Surrogate-model predictions

Calculations on Cu (001) on aluminium diboride-type YB₂ (101̄1) with ML-r2SCAN+rVV10 (remark: this method has passed no lab check, and failed one on pairs that react) yield a work of separation of 2.89 J/m².
Calculations on La(111) on LaOCl(001) (matlockite structure) with ML-r2SCAN+rVV10 (remark: this method failed a lab check: a work of adhesion's change between two substrates) yield a work of separation of 0.63 J/m².
Calculations on a film of Ni₃Se₂ (101̄1) (R32) on InGaO₃ (112̄0) (P6₃/mmc) with ML-r2SCAN+rVV10 (remark: this method failed a lab check: work of separation) yield a work of separation of 0.94 J/m².
Calculations on a film of Ac (100) (Fm3̄m) on Rb₃AuO (110) (Pm3̄m) with ML-r2SCAN+rVV10 (remark: this method failed a lab check: work of separation) yield a work of separation of 1.56 J/m².